Read every value below as a machine-learned estimate of what the stated method would give, not as a calculation or measurement. Some random noise has been added.

Question: For Hf on Ge's site next to W on Ge's site in diamond-cubic Ge (Fd-3m), what is the pairing energy (neutral defects, energy cost of separating the pair) in ML-estimated DFT-HSE06? Answer: 1.8 eV.
The total binding energy (neutral cluster relative to all its separate neutral parts, positive if bound) obtained with ML-estimated DFT-HSE06 for the dopant-decorated vacancy C3BV in diamond cubic Si is about 2.1 eV.
For silicon-site zinc complexed with silicon-site palladium in zinc blende SiGe (compositionally ordered alloy), the pairing energy (positive = bound) for neutral pair from neutral constituents at the ML-estimated DFT-HSE06 level of theory is about 0.7 eV.
The binding energy (positive if they attract) (between neutral defects) obtained with ML-estimated DFT-HSE06 for the Fe(i)-Ba(Si) complex in zinc-blende Si0.5Ge0.5 (long-range-ordered alloy) is 2.31 eV.
According to ML-estimated DFT-HSE06, the binding energy (positive if they attract) (between neutral defects) for a Ni–Pd defect pair (Ni_Si–Pd_Si) in Si-I equals 1.0 eV.
